crystal  theory  interface energy per unit area [J m⁻²]
Pd3Sn on AlN(10-10)  ML-DFT (r2SCAN)  2.27
Y3Si5 on 4H-SiC(000-1)  ML-DFT (r2SCAN)  1.61
Pt₂Ge/In₂AsP (110) metal-semiconductor junction  ML-DFT (r2SCAN)  0.31
Zr2Pd on F-terminated diamond(111)  ML-DFT (r2SCAN)  -4.23
ScNi on Si(110), with segregated Sb  ML-DFT (r2SCAN)  -0.30
thulium/gallium nitride (000-1) metal-semiconductor junction  ML-DFT (r2SCAN)  -3.40
platinum silicide/aluminum nitride (000-1) metal-semiconductor junction  ML-DFT (r2SCAN)  1.54
TiCu₂Al/zinc oxide (000-1) metal-semiconductor junction  ML-DFT (r2SCAN)  -1.92
VNi₃/silicon (001) metal-semiconductor junction, with Hf segregation  ML-DFT (r2SCAN)  -0.08
BeCu/O-terminated diamond (110) metal-semiconductor junction  ML-DFT (r2SCAN)  -3.29
zirconium digermanide/AlGaSb₂ (110) metal-semiconductor junction  ML-DFT (r2SCAN)  0.75
ZrNi/aluminum nitride (0001) metal-semiconductor junction  ML-DFT (r2SCAN)  1.82